Estimates for ideal, clean interfaces

We ran ML-predicted r2SCAN+rVV10 on the orthorhombic Ni3B (011)/cubic LaRh2 (110) interface and found that its work per unit area to separate the interface into two free surfaces is 4.4 J/m^2.